Calculated results with some random noise added

| crystal | space group | system | theory | remark | result |
|---|---|---|---|---|---|
| m-hafnium dioxide | - | C_O center | approximate HSE06 hybrid DFT | - | transition level below conduction band (+1/-2) 2.27 eV |
| ordered Hf0.5Zr0.5O2 | Pc, monoclinic | Ta_Hf center, an ordered alloy | approximate HSE06 hybrid DFT | some electrons of Ta_Hf(-3) may be the host's own | transition level below conduction band (-1/-3) 0.35 eV |